The numbers that follow are not calculations or measurements: all are machine-learned estimates of what the specified method would give. Some random noise has been added.

Evaluating the relaxed separation energy per unit area for an interface holding an amount of O equivalent to 0.18 ML between Ni(111) and LaInO<sub>3</sub>(100) (remark: not checked against measurements) with ML-predicted DFT (r2SCAN) gives 1.3 J/m2.
Density functional theory with ML-predicted hybrid DFT (HSE06) puts the binding energy (positive if they attract) (between neutral defects) for the Fe_In-Zr_i associate in bixbyite In2O3 (Ia-3, no. 206) at 2.3 eV.
In the ML-predicted DFT (r2SCAN) description of Ga on the Si sublattice where Yb meets SiGe(001) (remark: an idealized interface), the bulk-to-interface segregation energy is -0.9 eV.
ML-predicted hybrid DFT (HSE06) | the germanium–bromine complex (Ge_Hf–Br_O) in ordered Hf0.5Zr0.5O2 (Pc, ordered alloy) | binding energy (positive if they attract) (between neutral defects) | 1.6 eV
[ML-predicted DFT (r2SCAN)] The interfacial segregation energy (energy at the preferred interface site, taking the semiconductor interior as zero) for the Ti interstitial at the boundary between Si(111) and a film of ZrPt<sub>3</sub> (relaxed from COD 1522858) (remark: an idealized interface) is -1.7 eV.
The ML-predicted hybrid DFT (HSE06) data give the binding energy (positive if they attract) (between neutral defects) for a Bi–N defect pair (BiGe–NGe) in germanium as 1.60 eV.
